A fitted model's guesses for known or invented materials (not calculations)

## BaZr(FeO3)2 (space group Cc, no. 9)
ML-hybrid DFT (HSE06) results
high-frequency relative permittivity: 4.47

## LiFe(SO4)F·2H2O (space group P21/m, no. 11)
ML-r²SCAN+U and HSE06 results
high-frequency relative permittivity: 2.39

## La2CuPtO6 (space group P21/c, no. 14)
ML-r²SCAN+U and HSE06 results
high-frequency relative permittivity: 5.69

## MnFe4Cu3Si4O16 (space group P-421m)
ML-DFT (r2SCAN) results
high-frequency relative permittivity: 4.46

## BaSr3Zn4P6 (space group P4/m, no. 83)
ML-r²SCANh results
high-frequency relative permittivity: 8.7

## Si35C37 (space group P-4m2, no. 115)
ML-hybrid DFT (HSE06) results
high-frequency relative permittivity: 6.42

## BaAu2SiSe3S (space group P1, no. 1)
ML-r²SCAN and r²SCAN+rVV10 results
high-frequency relative permittivity: 6.62

## ZnSi2PN5 (space group Cmc21)
ML-r²SCANh results
high-frequency relative permittivity: 4.25